Estimates, from a fitted model

# ML-estimated highest optical mode frequency [THz]; ML-estimated total thermal conductivity [W/m·K]
V3Mn4RbO12, 26.8 2.40
V2H2SO5, 68.8 2.38
ScLaN3, 27.1 4.37
TcSrH9, 61.9 2.19
Ba2LiSi3, 14.1 1.55
CrCuBa2O6, 25.7 1.60
Mn4Ge2SbAsP4, 12.3 2.47
FeMn3Ag2O8, 20.1 2.11